Neural-network predictions for real and hypothetical materials (not first-principles results):

- BeHgGe2P4 [I-4]: ML-r²SCAN m_e* 0.38 m_0
- Mn3Cu4Si4 (manganese copper silicide) [P1, No. 1]: ML-r²SCAN bulk elastic modulus 123 GPa